Estimates, from a fitted model

# ML-estimated room-temperature thermal conductivity [W/(m K)]; ML-estimated Debye temperature [K]
Si2Bi2O7 (No. 12) | 2.26, 360
LaCu0.875O0.375As2 | 6.0, 270
ZrNi0.92Au0.08As | 6.1, 350
Li0.83Ag0.17InSe2 (Pna21) | 2.14, 210
Zn4GdAu3O10 | 2.58, 310
Cu6InCsSe3O14 | 1.63, 310
ZrLi2SO6 (No. 146) | 3.18, 560
Zr6Zn8Tm2S23 | 1.25, 300
CaAl5AgSeO8 | 2.63, 480
Sc1.43In0.57Se3 | 1.67, 250
CoAl2Se4 | 3.33, 250
ReSi4 (No. 71) | 30.0, 580
Tl3V0.97Sb0.03Se4 | 0.288, 120
Pd2CsBr5 (No. 140) | 0.84, 120
Ge0.99Si0.01 (No. 141) | 29.9, 350
Mg4Nb2CrS12 | 1.33, 320
Ca3Eu2P4 | 2.26, 310
CrZr2S4 | 2.36, 360
AlSb0.3N0.7 | 12.9, 510
CuYSb2 | 22.8, 220
Si2.96Ge0.04N3.71O0.22 | 30.3, 930
Gd0.2Pr0.8CuS2 | 0.94, 290
Mn3Eu2Ge2B12 | 8.2, 600
Mg2Ge0.74Si0.26 | 3.90, 500